Estimates for ideal, clean interfaces

InGaAs₂(100) (P4̄m2) [zincblende (110)]/BaMg₂Bi₂(0001) (P3̄m1) stack by ML-r2SCAN+rVV10 → work of separation (WoS) 0.79 J/m2
Fm-3m HoS(100) on Pnma Ru2Si(001) by ML-r2SCAN+rVV10 → work of separation (WoS) 2.41 J/m2
PdSi(101) (Pnma)/Ca₂Sn(001) (Pnma) stack by ML-r2SCAN+rVV10 (remark: this method failed a lab check: work of separation) → work of separation (WoS) 1.75 J/m2
TiN(001) deposited on NbSi₂(0001) by ML-r2SCAN+rVV10 (remark: this method has passed no lab check, and failed one on pairs that react) → interfacial cleavage energy 2.25 J/m2
P63/mmc Be(10-10) on P-421c Pd4S(001) by ML-r2SCAN+rVV10 → work of separation (WoS) 4.44 J/m2
TaAs₂(101̄) (C2/m)/TiSb₂(101) (I4/mcm) stack by ML-r2SCAN+rVV10 → work of separation (WoS) 1.62 J/m2
Ru(0001) on LiYF4(112) (scheelite structure) by ML-r2SCAN+rVV10 (remark: this method failed a lab check: a work of adhesion's change between two substrates) → interfacial cleavage energy 0.63 J/m2
BaPd(010) (Cmcm)/PdHg(110) (P4/mmm) stack by ML-r2SCAN+rVV10 → work of separation (WoS) 1.39 J/m2
Ru(101̄1) (P6₃/mmc)/RbAlF₄(100) (P4/mbm) stack by ML-r2SCAN+rVV10 (remark: this method failed a lab check: work of separation) → work of separation (WoS) 0.52 J/m2
V₆C₅(0001) (P3₁12)/MoP(0001) (P6̄m2) stack by ML-r2SCAN+rVV10 → work of separation (WoS) 6.26 J/m2
Ni₃P(110) (I4̄)/Ti(0001) (P6₃/mmc) stack by ML-r2SCAN+rVV10 → work of separation (WoS) 4.35 J/m2
Fm-3m InTe(100) on Fd-3m Gd2Ti2O7(100) by ML-r2SCAN+rVV10 (remark: this method failed a lab check: work of separation) → work of separation (WoS) 0.53 J/m2
I-42d ZnGeAs2(110) on Pnnm PtO2(100) by ML-r2SCAN+rVV10 → work of separation (WoS) 2.19 J/m2
Er(101̄0) (P6₃/mmc)/TbMg(110) (Pm3̄m) stack by ML-r2SCAN+rVV10 → work of separation (WoS) 1.97 J/m2
Zn(0001) deposited on MoC(101̄0) by ML-r2SCAN+rVV10 (remark: this method has passed no lab check, and failed one on pairs that react) → interfacial cleavage energy 2.01 J/m2
LaCuOSe(102) (P4/nmm)/PbTiO₃(100) (P4mm) stack by ML-r2SCAN+rVV10 → work of separation (WoS) 1.44 J/m2